Surrogate-model predictions

crystal, method, remark, separation work [J/m2]
Fm-3m Ca(100) on Pnma IrGe(001), ML-predicted r²SCAN+rVV10, -, 2.85
Fd-3m CoAl2O4(111) on Fm-3m K2SiF6(111), ML-predicted r²SCAN+rVV10, -, 0.41
Ir3Si (001)/TlCl (100), ML-predicted r²SCAN+rVV10, this method failed a lab check: work of separation, 0.91
WN (0001)/MgO (100), ML-predicted r²SCAN+rVV10, this method failed a lab check: work of separation, 1.18